# Neural-network predictions for known or invented materials (not first-principles results)

Within ML-r2SCAN+rVV10, K₂TiOS₂ in #14 is found to have a mean electron effective mass of 5.0 m_e.
Mg₂AlTiSi₂O₉F in #1 was studied in ML-r2SCAN, where its static dielectric constant equals 10.6.
Cs2KBiSe3 in P1 was studied in ML-r2SCAN+rVV10, where its estimated band gap equals 2.05 eV.
Within ML-r2SCAN+rVV10, Zn2GaNS2 in Cmc21 (temperature: 300) is found to have a mean lattice thermal conductivity with one isotope of each element at 300 K by the Boltzmann equation in r2SCAN of 25.8 W/(m K).
Within ML-r2SCAN and r2SCAN+rVV10, Ca₄Si₄Ag₈Te₁₂SO₃ in #2 is found to have an electronic permittivity of 7.83.
Within ML-r2SCAN+U, K₃Ag₂FeF₉ in #12 is found to have an estimated band gap of 0.00 eV.
Within ML-r2SCAN on a learned potential's paths, Va_O migration in strontium metasilicate in #221 (ion charge: -2, path: the easiest) is found to have a migration barrier of 0.96 eV.
Al7O9N in C2/m was studied in ML-r2SCAN, where its hole mass equals 4.3 m_e.